Values estimated by a neural network for possibly hypothetical materials (not calculations):

Na2O2Te (space group I4/mmm, tetragonal), migration of the Na vacancy, ion charge: 3, path: the easiest by ML-r2SCAN on a learned potential's paths → activation energy for migration 0.42 eV
monocalcium gallate (space group P2_1/m, monoclinic), migration of the Ca vacancy, ion charge: 2, path: the easiest by ML-HSE06 on a learned potential's paths → activation energy for migration 1.16 eV
Fe2MgY2 (space group Cmmm, orthorhombic), migration of the Fe interstitial, path: the easiest by ML-r2SCAN on a learned potential's paths → activation energy for migration 0.60 eV
Cr3SnTe2 (space group C2, monoclinic), migration of the Te vacancy, path: the easiest by ML-r2SCAN on a learned potential's paths → activation energy for migration 1.13 eV
NSSb (space group P3, trigonal), migration of the S vacancy, ion charge: 3, path: the easiest by ML-r2SCAN on a learned potential's paths → activation energy for migration 0.70 eV
Pr2NbSbO8 (space group I-4m2), Nb migration by the vacancy mechanism, charge: 2, path: the easiest by ML-HSE06 on a learned potential's paths → activation energy for migration 2.22 eV
Sr2CoBiO6 (space group P21/c), O migration by the vacancy mechanism, charge: -2, path: the easiest by ML-r2SCAN+U on a learned potential's paths → activation energy for migration 0.83 eV
copper gallium ditelluride (space group I-42d, tetragonal), migration of the Cu vacancy, ion charge: 1, path: the easiest by ML-r2SCAN on a learned potential's paths → activation energy for migration 0.98 eV
Mg2GeO4 (space group Pnma), Mg migration by the vacancy mechanism, charge: 2, path: the easiest by ML-HSE06 on a learned potential's paths → activation energy for migration 0.77 eV
Sb2Sr2Zn (space group Cmc2_1, orthorhombic), migration of the Zn vacancy, ion charge: 2, path: the easiest by ML-r2SCAN on a learned potential's paths → activation energy for migration 1.12 eV
F2Mn2OSe2Sr2 (space group I4/mmm, tetragonal), migration of the Sr vacancy, ion charge: 2, path: the easiest by ML-r2SCAN on a learned potential's paths → activation energy for migration 1.46 eV
La2O2Te (space group I4/mmm), La migration by the vacancy mechanism, charge: 3, path: the easiest by ML-HSE06 on a learned potential's paths → activation energy for migration 2.44 eV
IrPtSr2Zn6 (space group Fm-3m, cubic), migration of the Sr vacancy, path: the easiest by ML-r2SCAN on a learned potential's paths → activation energy for migration 1.05 eV
InGaO3 (space group Pnma), O migration by the vacancy mechanism, charge: -2, path: the easiest by ML-r2SCAN on a learned potential's paths → activation energy for migration 0.84 eV
Bi7GaP8 (space group F-43m, cubic), migration of the Bi interstitial, ion charge: 3, path: the easiest by ML-r2SCAN+rVV10 on a learned potential's paths → activation energy for migration 0.58 eV
CdGa2Se3SiTe (space group P2/c, monoclinic), migration of the Ga vacancy, ion charge: 1, path: the easiest by ML-HSE06 on a learned potential's paths → activation energy for migration 1.04 eV